crystal & theory & remark & density [g/cm³] \\
\hline
a-Si–Hf–O–N (23.1 at.% Si, 12.4 at.% Hf, 51.6 at.% O and 12.9 at.% N) & ML-r2SCAN+rVV10 & a learned potential made the glass & 4.88 \\
a-Mg–Al–Sr–O (19.6 at.% Mg, 17.8 at.% Al, 8.2 at.% Sr and 54.4 at.% O) & ML-r2SCAN+rVV10 & a learned potential made the glass & 3.33 \\
CuCoP metallic glass (atomic ratio Cu:Co:P = 64:21:15) & ML-r²SCAN & a learned potential made the glass & 8.23 \\
amorphous Hf47Si23Ba19Sc11 oxide & ML-r2SCAN+rVV10 & a learned potential made the glass & 6.31 \\
a-In–Mg–P–O (30 at.% In, 5.5 at.% Mg, 4 at.% P and 60.5 at.% O) & ML-r2SCAN+rVV10 & a learned potential made the glass & 6.07 \\
a-La–Al–O–N (37.1 at.% La, 6.5 at.% Al, 38.3 at.% O and 18 at.% N) & ML-r2SCAN+rVV10 & a learned potential made the glass & 5.90 \\
a-Si–Mg–B–O–N (28.3 at.% Si, 12.2 at.% Mg, 1.7 at.% B, 30.6 at.% O and 27.2 at.% N) & ML-r2SCAN+rVV10 & a learned potential made the glass & 2.80 \\
a-Sn–Ga–Zn–O (18.8 at.% Sn, 12 at.% Ga, 6.8 at.% Zn and 62.4 at.% O) & ML-r2SCAN+rVV10 & a learned potential made the glass & 6.12 \\
ZrCuSi metallic glass (atomic ratio Zr:Cu:Si = 68:15:17) & ML-r²SCAN & a learned potential made the glass & 6.39 \\
a-Pb–Zr–O (25.5 at.% Pb, 16.3 at.% Zr and 58.2 at.% O) & ML-r2SCAN+rVV10 & a learned potential made the glass & 7.10 \\
amorphous P13Sb17As11Se59 & ML-r2SCAN+rVV10 & a learned potential made the glass & 4.54 \\
a-Zn–Ge–Sn–O (22.4 at.% Zn, 13.1 at.% Ge, 5.3 at.% Sn and 59.2 at.% O) & ML-r2SCAN+rVV10 & a learned potential made the glass & 5.34 \\
amorphous Co80P8Ba12 & ML-r²SCAN & a learned potential made the glass & 7.16 \\
a-Hf–La–Y–O (30.2 at.% Hf, 2 at.% La, 1.7 at.% Y and 66 at.% O) & ML-r2SCAN+rVV10 & a learned potential made the glass & 9.10 \\
a-In–Sn–Si–Hf–O (26.4 at.% In, 4.5 at.% Sn, 4.2 at.% Si, 2.6 at.% Hf and 62.3 at.% O) & ML-r2SCAN+rVV10 & a learned potential made the glass & 6.58 \\
amorphous Al62Hf20Si18 oxide & ML-r2SCAN+rVV10 & a learned potential made the glass & 4.52 \\